Q: What does ML-r²SCAN+rVV10 give for rhombohedral Bi4Se3(0001) grown on A-Nd2O3(0001) (remark: this method failed a lab check)?
A: The work of interfacial separation is 0.37 J/m^2.

Q: What does ML-r²SCAN+rVV10 give for tetragonal Pt3Ge(101) grown on tetragonal Cu2CdSiTe4(103) (remark: this method failed a lab check)?
A: The work of interfacial separation is 1.60 J/m^2.

Task: estimate the ML-r²SCAN+rVV10 result for cubic AlAs(110) grown on cubic CsCl(110) (remark: this method failed a lab check).
Answer: work of interfacial separation 0.39 J/m^2

Task: estimate the ML-r²SCAN+rVV10 result for hexagonal Nb4AlC3(0001) grown on B1 MgO(100) (remark: this method failed a lab check).
Answer: work of interfacial separation 0.90 J/m^2

Q: What does ML-r²SCAN+rVV10 give for orthorhombic LaInO3(100) grown on cubic FeCo(110) (remark: this method failed a lab check)?
A: The work of interfacial separation is 2.36 J/m^2.

Task: estimate the ML-r²SCAN+rVV10 result for tetragonal KN3(100) grown on orthorhombic ZnSiN2(010) (remark: this method failed a lab check).
Answer: work of interfacial separation 0.79 J/m^2

Q: What does ML-r²SCAN+rVV10 give for orthorhombic SrZnO2(001) grown on L-Mg2NF(101) (remark: this method failed a lab check)?
A: The work of interfacial separation is 1.33 J/m^2.

Task: estimate the ML-r²SCAN+rVV10 result for γ-KNO3(11-20) grown on zinc-blende BN(100) (remark: this method failed a lab check).
Answer: work of interfacial separation 1.47 J/m^2

Q: What does ML-r²SCAN+rVV10 give for B1 LiH(100) grown on orthorhombic perovskite YScO3(001) (remark: this method failed a lab check)?
A: The work of interfacial separation is 1.05 J/m^2.

Q: What does ML-r²SCAN+rVV10 give for P63mc ZnS(10-10) [4H polytype] on P63/mmc SrAgP(10-12), fit 2 (remark: this method failed a lab check)?
A: The work of interfacial separation is 1.03 J/m^2.

Task: estimate the ML-r²SCAN+rVV10 result for R3m GeTe(11-20) on P4mm PbTiO3(100) (remark: this method failed a lab check).
Answer: work of interfacial separation 0.47 J/m^2

Q: What does ML-r²SCAN+rVV10 give for tetragonal TiAl3(112) grown on orthorhombic Na2PtO2(001) (remark: this method failed a lab check)?
A: The work of interfacial separation is 0.93 J/m^2.

Task: estimate the ML-r²SCAN+rVV10 result for hexagonal C(0001) grown on tetragonal SnO2(100) (remark: this method failed a lab check).
Answer: work of interfacial separation 0.33 J/m^2

Q: What does ML-r²SCAN+rVV10 give for Pm-3m LaPd3(100) on Im-3m Li(110) (remark: this method failed a lab check)?
A: The work of interfacial separation is 2.79 J/m^2.

Task: estimate the ML-r²SCAN+rVV10 result for orthorhombic NiSi(001) grown on monoclinic Zn2V2O7(111) (remark: this method failed a lab check).
Answer: work of interfacial separation 1.86 J/m^2

Q: What does ML-r²SCAN+rVV10 give for FeSi-type PdGa(100) grown on orthorhombic CaAg(111), coincidence cell 3 (remark: this method failed a lab check)?
A: The work of interfacial separation is 2.02 J/m^2.

Task: estimate the ML-r²SCAN+rVV10 result for cubic NiAl(110) grown on orthorhombic FeP2(101) (remark: this method failed a lab check).
Answer: work of interfacial separation 2.90 J/m^2

Q: What does ML-r²SCAN+rVV10 give for tetragonal Ti4O5(001) grown on hexagonal TaSi2(10-10) (remark: this method failed a lab check)?
A: The work of interfacial separation is 2.60 J/m^2.

Q: What does ML-r²SCAN+rVV10 give for cubic NaF(100) grown on orthorhombic CdP2(100) (remark: this method failed a lab check)?
A: The work of interfacial separation is 0.31 J/m^2.

Task: estimate the ML-r²SCAN+rVV10 result for cubic HfN(100) grown on tetragonal TiAlN2(110) [rock salt (100)], coincidence cell 3 (remark: this method failed a lab check).
Answer: work of interfacial separation 2.20 J/m^2

Task: estimate the ML-r²SCAN+rVV10 result for P63/mcm Sc5Si3(10-10) on C2/m Al2O3(100) (remark: this method failed a lab check).
Answer: work of interfacial separation 1.05 J/m^2

Q: What does ML-r²SCAN+rVV10 give for orthorhombic Bi2S3(100) grown on cubic TiCoSb(100) (remark: this method failed a lab check)?
A: The work of interfacial separation is 1.71 J/m^2.

Q: What does ML-r²SCAN+rVV10 give for R-3 ZnPtF6(01-12) on P63/mmc BaNiO3(11-20) (remark: this method failed a lab check)?
A: The work of interfacial separation is 1.02 J/m^2.

Task: estimate the ML-r²SCAN+rVV10 result for R-3m LiCoO2(10-14) on I41/amd SrCu2O2(100) (remark: this method failed a lab check).
Answer: work of interfacial separation 1.57 J/m^2